These notes report only estimates from a machine-learned model of what the named methods would give, not calculations or measurements. Some random noise has been added.

If you need the binding energy Eb (neutral defects, isolated defects minus complex) for a Cl–Y defect pair (Cl_O–Y_Ge) in rutile germanium oxide (P42/mnm, No. 136), ML-DFT-HSE06 gives 3.4 eV.
The ML-DFT-HSE06 functional places the binding energy (positive means attraction) for neutral defects for Cr on Ge's site next to Sn on Ge's site in zinc-blende SiGe (F-43m, an ordered alloy) at 0.2 eV.
For reference, the ML-DFT-r2SCAN bulk-to-interface transfer energy (dopant energy at the best interface site minus that in the semiconductor) for one Au atom in an interstitial position at the interface between SrSi and Ge(001) (remark: an idealized interface) is -3.5 eV.
The ML-DFT-r2SCAN data give the segregation energy per atom (most stable interface position minus a position inside the semiconductor) for a single Ru interstitial at the buried interface of ScNi-covered Si(001) (remark: an idealized interface) as -2.3 eV.
In this work, the work of separation (relaxed, with the impurity staying on whichever surface gives the lower energy) for In(101)/ZrSi2(001) (C49 type) with F at 1/4 monolayer coverage between film and substrate (remark: this method has passed no lab check, and failed one on pairs that react) at the ML-r²SCAN+rVV10 level is about 1.1 J/m2.
Checked the ML-DFT-HSE06 pairing energy for neutral pair from neutral constituents (> 0 is attractive) for the scandium–sodium complex (Sc_i–Na_Be) in wurtzite beryllia and got about 8.23 eV.
The table lists the ML-DFT-r2SCAN bulk-to-interface transfer energy (dopant energy at the best interface site minus that in the semiconductor) for the Mg2La/Si(111) heterointerface hosting an interstitial Cr atom (remark: an idealized interface) as -2.1 eV.
What does ML-DFT-HSE06 give for the interstitial trapping energy of Cl at an interstitial site held at a cluster of three Al substituted next to a vacancy in Si (remark: all defects neutral)? about 4.9 eV.
Within ML-DFT-r2SCAN, the work of adhesion (energy per area to part the interface into relaxed surfaces, leaving the impurity where the energy is lower) for Al3Sc(111) in contact with HfC(001) (rock salt type) across an interface containing N at an areal density of 9.3 nm^-2 (remark: not checked against measurements) comes to about 0.5 J/m2.
ML-DFT-r2SCAN segregation energy (minimum dopant energy over interface sites minus its energy within the semiconductor) for a single S atom replacing Si sitting between the HfSn film and the SiGe(110) surface (remark: an idealized interface): -3.47 eV.
